Estimates, from a fitted model

For each compound: ML-estimated fundamental band gap [eV]; ML-estimated elastic modulus [GPa]; ML-estimated total thermal conductivity [W/(m K)]; ML-estimated Debye temperature [K]
K0.8Cu0.2Sb5S8 1.37 33 0.9 210
Cs2DyCu2.7Li0.3Te4 1.48 41 0.65 170
GdSe0.3S1.7 1.81 100 1.4 280
In2Ag2TeS3 1.60 40 0.75 190
Co2.29Ni0.71O4 1.31 170 7.7 470
Ti2.8Zn0.2O4 0.42 210 3.4 640
Na3InGeMo2O11 3.63 69 1.7 360
KRbSc2FeS5 1.41 61 1.8 300